ML-r²SCAN+rVV10 gives Ho4Se3 in R-3m (remark: without LO-TO splitting) a top zone-centre optical mode of 200 cm^-1. ML-r²SCAN predicts that Li3BiSn2O8 in P43212 (remark: without LO-TO splitting) has a top zone-centre optical mode of 699 cm^-1. ML-r²SCAN predicts that Ca2BiNbO6 in Cmc21 (remark: without LO-TO splitting) has a top zone-centre optical mode of 851 cm^-1. ML-r²SCAN gives WIr7 in P-6m2 (remark: without LO-TO splitting) a top zone-centre optical mode of 199 cm^-1.